Surrogate-model predictions

Task: estimate the ML-estimated DFT (r2SCAN) result for Sc hopping between interstitial positions in C (No. 227) (diamond-cubic, q=+1).
Answer: migration barrier 2.22 eV

Task: estimate the ML-DFT (r2SCAN) result for Fe hopping between interstitial positions in hafnium oxide (HfO$_2$) (No. 29) (polar orthorhombic, q=+1).
Answer: migration barrier 2.07 eV

Q: What does ML-estimated hybrid DFT (HSE06) give for Al replacing Hf paired with Sr replacing Zr (AlHf–SrZr) in ordered Hf$_{0.5}$Zr$_{0.5}$O$_2$ (No. 7) (long-range-ordered alloy)?
A: The binding energy E$_b$ for (Al$_{\mathrm{Hf}}$-Sr$_{\mathrm{Zr}}$)$^{-1}$ formed from Al$_{\mathrm{Hf}}^{-1}$ + Sr$_{\mathrm{Zr}}^{0}$ (positive = bound) is 1.36 eV.

Q: What does ML-estimated hybrid DFT (HSE06) give for Ge replacing B paired with interstitial Na (Ge$_{\mathrm{B}}$–Na$_{\mathrm{i}}$) in BN (No. 216) (remark: shallow levels aren't counted)?
A: The (0/-1) acceptor level above the valence band is 5.48 eV.

Q: What does ML-predicted hybrid DFT (HSE06) give for Ga replacing La paired with Li replacing La (GaLa–LiLa) in rhombohedral LaAlO$_3$ (No. 167) (remark: shallow levels aren't counted)?
A: The (-1/-2) double acceptor level above the valence band is 0.8 eV.

Q: What does estimated hybrid DFT (HSE06) give for Se on O's site next to interstitial Mn in alpha-Al2O3 (R-3c)?
A: The binding energy E$_b$ for (Se$_{\mathrm{O}}$-Mn$_{\mathrm{i}}$)$^{-1}$ formed from Se$_{\mathrm{O}}^{0}$ + Mn$_{\mathrm{i}}^{-1}$ (positive = bound) is 0.56 eV.

Task: estimate the ML-estimated hybrid DFT (HSE06) result for Be replacing Zn paired with Re replacing Zn (BeZn–ReZn) in zinc oxide (ZnO).
Answer: binding energy E$_b$ for (Be$_{\mathrm{Zn}}$-Re$_{\mathrm{Zn}}$)$^{+1}$ formed from Be$_{\mathrm{Zn}}^{0}$ + Re$_{\mathrm{Zn}}^{+1}$ (positive = bound) 0.09 eV

Q: What does surrogate hybrid DFT (HSE06) give for Cl replacing N paired with interstitial vanadium in aluminum nitride (AlN)?
A: The binding energy E$_b$ for (Cl$_{\mathrm{N}}$-vanadium$_{\mathrm{i}}$)$^{-1}$ formed from Cl$_{\mathrm{N}}^{0}$ + vanadium$_{\mathrm{i}}^{-1}$ (positive = bound) is 1.15 eV.

Q: What does ML-hybrid DFT (HSE06) give for Hf on Zn's site next to N on S's site in zinc-blende ZnS (F-43m)?
A: The binding energy E$_b$ for (Hf$_{\mathrm{Zn}}$-N$_{\mathrm{S}}$)$^{0}$ formed from Hf$_{\mathrm{Zn}}^{+1}$ + N$_{\mathrm{S}}^{-1}$ (positive = bound) is 0.94 eV.

Task: estimate the estimated hybrid DFT (HSE06) result for Sn replacing Zn paired with interstitial Ni (Sn$_{\mathrm{Zn}}$–Ni$_{\mathrm{i}}$) in zinc telluride (ZnTe).
Answer: binding energy E$_b$ for (Sn$_{\mathrm{Zn}}$-Ni$_{\mathrm{i}}$)$^{0}$ formed from Sn$_{\mathrm{Zn}}^{0}$ + Ni$_{\mathrm{i}}^{0}$ (positive = bound) 0.31 eV

Task: estimate the ML-estimated hybrid DFT (HSE06) result for Sr replacing Zr paired with Ta replacing Zr (SrZr–TaZr) in ZrSiO$_4$ (No. 141) (remark: shallow levels aren't counted).
Answer: (-1/-2) double acceptor level above the valence band 5.68 eV

Task: estimate the ML-estimated hybrid DFT (HSE06) result for a vacancy of Ge next to interstitial Mn in zinc-blende SiGe (F-43m) (an ordered alloy).
Answer: binding energy E$_b$ for neutral pair from neutral constituents (positive = bound) 2.93 eV